Machine-learning estimates, not calculations

{"compound": "P63/mmc Zr(0001) on Pm-3m TaIr3(111)", "method": "ML-predicted r²SCAN+rVV10", "work of separation [J/m²]": 5.22}
{"compound": "cubic YPd3(110) on top of cubic VH2(110)", "method": "ML-predicted r²SCAN+rVV10", "work of separation [J/m²]": 3.07}
{"compound": "cubic Xe(111) on top of cubic MnO(100)", "method": "ML-predicted r²SCAN+rVV10", "work of separation [J/m²]": 0.3}
{"compound": "monoclinic BiVO4(010) on top of tetragonal K2PtCl4(001)", "method": "ML-predicted r²SCAN+rVV10", "work of separation [J/m²]": 0.24}
{"compound": "orthorhombic Y4C5(010) on top of cubic V(110)", "method": "ML-predicted r²SCAN+rVV10", "work of separation [J/m²]": 4.24}
{"compound": "orthorhombic CaAg(010) on top of cubic ScPd3(110)", "method": "ML-predicted r²SCAN+rVV10", "work of separation [J/m²]": 2.89}
{"compound": "cubic Ni3Si(110) on top of monoclinic Al2O3(100)", "method": "ML-predicted r²SCAN+rVV10", "remark": "this method failed a lab check: work of separation", "work of separation [J/m²]": 1.05}
{"compound": "CoAl(110) bonded to C(111) (diamond structure)", "method": "ML-predicted r²SCAN+rVV10", "remark": "this method failed its lab check", "work of separation [J/m²]": 1.76}
{"compound": "cubic HoTl(100) on top of tetragonal HfH2(101)", "method": "ML-predicted r²SCAN+rVV10", "work of separation [J/m²]": 2.14}
{"compound": "cubic V(100) on top of monoclinic CuNbO3(021)", "method": "ML-predicted r²SCAN+rVV10", "remark": "this method failed a lab check: work of separation", "work of separation [J/m²]": 3.01}
{"compound": "cubic Al(100) on top of cubic Ni(100)", "method": "ML-predicted r²SCAN+rVV10", "work of separation [J/m²]": 4.76}
{"compound": "tetragonal In(101) on top of cubic Ta3Al2C(100)", "method": "ML-predicted r²SCAN+rVV10", "work of separation [J/m²]": 2.52}
{"compound": "Cr(110) bonded to CaF2(110) (fluorite type)", "method": "ML-predicted r²SCAN+rVV10", "remark": "this method failed a lab check: a work of adhesion's change between two substrates", "work of separation [J/m²]": 0.84}
{"compound": "orthorhombic BaTiO3(100) on top of cubic AlP(100)", "method": "ML-predicted r²SCAN+rVV10", "work of separation [J/m²]": 1.87}
{"compound": "tetragonal MoO2(100) on top of monoclinic Sc2Si2O7(110)", "method": "ML-predicted r²SCAN+rVV10", "remark": "this method failed a lab check: work of separation", "work of separation [J/m²]": 0.52}
{"compound": "Fm-3m TaN(100) on R32 Ni3Se2(10-11)", "method": "ML-predicted r²SCAN+rVV10", "work of separation [J/m²]": 1.56}
{"compound": "hexagonal ThNi2(0001) on top of hexagonal Ru(10-10)", "method": "ML-predicted r²SCAN+rVV10", "work of separation [J/m²]": 4.8}
{"compound": "cubic BaSe(100) on top of orthorhombic GaO2H(100)", "method": "ML-predicted r²SCAN+rVV10", "work of separation [J/m²]": 0.63}
{"compound": "Bi(0001) bonded to Ta-terminated Ta2N(10−11) (ε-Fe2N type)", "method": "ML-predicted r²SCAN+rVV10", "remark": "this method has passed no lab check, and failed one on pairs that react", "work of separation [J/m²]": 2.57}
{"compound": "tetragonal LaCuOS(001) on top of cubic ScF3(100)", "method": "ML-predicted r²SCAN+rVV10", "work of separation [J/m²]": 0.4}
{"compound": "orthorhombic FeB(210) on top of orthorhombic TiGe2(111)", "method": "ML-predicted r²SCAN+rVV10", "work of separation [J/m²]": 2.24}
{"compound": "tetragonal Mo3B2(100) on top of monoclinic Nb2Se(001)", "method": "ML-predicted r²SCAN+rVV10", "work of separation [J/m²]": 2.57}
{"compound": "hexagonal Hf(0001) on top of hexagonal AlN(0001)A", "method": "ML-predicted r²SCAN+rVV10", "remark": "this method failed a lab check: work of separation", "work of separation [J/m²]": 3.62}
{"compound": "P63/mmc Hf(0001) on Amm2 BaTiO3(100)", "method": "ML-predicted r²SCAN+rVV10", "remark": "this method failed a lab check: work of separation", "work of separation [J/m²]": 3.06}